ML-r2SCAN gives the C_Tc + Tc_C antisite pair in tetragonal Tc3Co14La6Ge4C6 in I4/mmm, #139 (charge: 0) an antisite pair formation energy (nearby sites) of 3.16 eV. ML-r2SCAN gives the F_O + O_F antisite pair in tetragonal yttrium oxide fluoride (YOF) in P4/nmm, #129 (charge: 0) an antisite pair formation energy (nearby sites) of 0.37 eV. ML-r2SCAN predicts that the O_Zr + Zr_O antisite pair in tetragonal zirconium orthogermanate (ZrGeO4) in I4_1/a, #88 (charge: 0) has an antisite pair formation energy (nearby sites) of 11.21 eV. ML-r2SCAN gives the In_Al + Al_In antisite pair in orthorhombic CoIn6Al4Pu in Fddd, #70 (charge: 0) an antisite pair formation energy (nearby sites) of 0.15 eV. ML-r2SCAN+rVV10 gives B and Te on each other's sites in SiB2Te3 in Cmcm (charge: 0) an antisite pair formation energy (nearby sites) of 3.54 eV. ML-r2SCAN+rVV10 gives the Cu_W + W_Cu antisite pair in triclinic WCu6SiS8 in P-1, #2 (charge: 0) an antisite pair formation energy (nearby sites) of 3.08 eV. ML-r2SCAN predicts that the Ru_Si + Si_Ru antisite pair in orthorhombic Ru3Si in Pmmn, #59 (charge: 0) has an antisite pair formation energy (nearby sites) of 0.67 eV. ML-r2SCAN predicts that In and Yb on each other's sites in YbIn3 in Pm-3m (charge: 0) has an antisite pair formation energy (nearby sites) of 2.25 eV. ML-r2SCAN gives the Mg_Zr + Zr_Mg antisite pair in monoclinic Mg7ZrB6O18 in C2/m, #12 (charge: 0) an antisite pair formation energy (nearby sites) of 0.66 eV. ML-r2SCAN+rVV10 predicts that the Zn_In + In_Zn antisite pair in tetragonal ZnIn in P4/nmm, #129 (charge: 0) has an antisite pair formation energy (nearby sites) of 0.61 eV. ML-r2SCAN predicts that the Pd_Ag + Ag_Pd antisite pair in hexagonal Ag3Pd2Ca in P6/mmm, #191 (charge: 0) has an antisite pair formation energy (nearby sites) of 0.31 eV. ML-r2SCAN gives the Bi_Pt + Pt_Bi antisite pair in rhombohedral BiPtLa2Sb in R3m, #160 (charge: 0) an antisite pair formation energy (nearby sites) of 2.26 eV.